Surrogate-model predictions

PrMg(111) [Pm-3m] on CoSn2(100) [I4/mcm]; surrogate r2SCAN+rVV10; ideal work of separation (W_sep): 2.46 J/m2
P63/mmc Ti2GaC(0001) on Im-3m Ta(111); surrogate r2SCAN+rVV10; ideal work of separation (W_sep): 4.05 J/m2
ZrSi2(010) [Cmcm] on WTe2(001) [Pmn21]; surrogate r2SCAN+rVV10; ideal work of separation (W_sep): 1.33 J/m2
Pm-3m SmRh(111) on P4/mmm CuAu(001); surrogate r2SCAN+rVV10; ideal work of separation (W_sep): 3.38 J/m2
Nb2Se(001) [C2/m] on GaS(0001) [P63/mmc]; surrogate r2SCAN+rVV10 (remark: this method failed a lab check: work of separation); ideal work of separation (W_sep): 0.45 J/m2
Ag2BaGeS4(100) [I-42m] on InSe(0001) [P63/mmc]; surrogate r2SCAN+rVV10; ideal work of separation (W_sep): 0.25 J/m2
Nb3B2(100) [P4/mbm] on Cu2CdGeS4(110) [Pmn21]; surrogate r2SCAN+rVV10 (remark: this method failed a lab check: work of separation); ideal work of separation (W_sep): 2.68 J/m2
Ni3Sn4(20-1) [C2/m] on Y2Ti2O7(110) [Fd-3m]; surrogate r2SCAN+rVV10 (remark: this method failed a lab check: work of separation); ideal work of separation (W_sep): 0.73 J/m2
BaSe(100) [Fm-3m] on CdAs2(110) [I4122]; surrogate r2SCAN+rVV10; ideal work of separation (W_sep): 0.77 J/m2
R3m GeTe(11-20) on R-3c LaAlO3(11-20); surrogate r2SCAN+rVV10; ideal work of separation (W_sep): 0.71 J/m2
Ta4N5(100) [I4/m] on PrOCl(001) [P4/nmm]; surrogate r2SCAN+rVV10 (remark: this method failed a lab check: work of separation); ideal work of separation (W_sep): 0.67 J/m2
Ni2Si(100) [Pnma] on Ta(100) [Im-3m]; surrogate r2SCAN+rVV10; ideal work of separation (W_sep): 4.94 J/m2
MoTe2(0001) [P63/mmc] on InS(010) [Pnnm]; surrogate r2SCAN+rVV10; ideal work of separation (W_sep): 0.29 J/m2
Fddd TiSi2(001) on P4/mmm CuAu(110); surrogate r2SCAN+rVV10; ideal work of separation (W_sep): 2.83 J/m2
Pd(001)/tugarinovite-structured MoO2(010) stack; surrogate r2SCAN+rVV10 (remark: this method has passed no lab check, and failed one on pairs that react); separation work: 1.55 J/m2
Ba2NF(10-14) [R-3m] on LiH(100) [Fm-3m]; surrogate r2SCAN+rVV10; ideal work of separation (W_sep): 0.49 J/m2
Na3OCl(100) [Pm-3m] on LaP(100) [Fm-3m]; surrogate r2SCAN+rVV10; ideal work of separation (W_sep): 1.73 J/m2
CuPN2(100) [I-42d] on CaMg2As2(0001) [P-3m1]; surrogate r2SCAN+rVV10; ideal work of separation (W_sep): 2.43 J/m2
TaMoN(001) [P4/nmm] on Co2MnSi(111) [Fm-3m]; surrogate r2SCAN+rVV10; ideal work of separation (W_sep): 2.68 J/m2
CdS(110) [F-43m] on ZnSnP2(110) [I-42d]; surrogate r2SCAN+rVV10; ideal work of separation (W_sep): 1.51 J/m2
KLuS2(10-14) [R-3m] on SrTiO3(110) [Pm-3m]; surrogate r2SCAN+rVV10; ideal work of separation (W_sep): 0.75 J/m2
CuPd(110)/rock salt-structured BaO(001) stack; surrogate r2SCAN+rVV10 (remark: this method failed a lab check: a work of adhesion's change between two substrates); separation work: 1.02 J/m2
NdCd(111) [Pm-3m] on Si2N2O(100) [Cmc21]; surrogate r2SCAN+rVV10 (remark: this method failed a lab check: work of separation); ideal work of separation (W_sep): 3.05 J/m2
K2PtCl6(110) [Fm-3m] on NaYS2(0001) [R-3m]; surrogate r2SCAN+rVV10; ideal work of separation (W_sep): 0.35 J/m2